Surrogate-model predictions

Crystal, Theory, Work of separation [J/m²]
LiTl(111) [Pm-3m] on top of Mo₅Ge₃(110) [I4/mcm], surrogate r²SCAN+rVV10, 2